Machine-learning estimates for materials that may not exist

We ran ML-r2SCAN on the (11-20) La3AlVSe7 surface (space group P63) and found that its estimated gap at face is 1.24 eV.